{"compound": "two-layer WFeCl5", "method": "ML-r2SCAN+rVV10", "remark": "this method failed a lab check", "interfacial work of separation [J/m²]": 0.214}
{"compound": "two-layer PbS", "method": "ML-r2SCAN+rVV10", "remark": "this method failed a lab check", "interfacial work of separation [J/m²]": 0.388}
{"compound": "two-layer HfI4", "method": "ML-r2SCAN+rVV10", "remark": "this method failed a lab check", "interfacial work of separation [J/m²]": 0.206}
{"compound": "two-layer AuHf2I", "method": "ML-r2SCAN+rVV10", "remark": "this method failed a lab check", "interfacial work of separation [J/m²]": 0.367}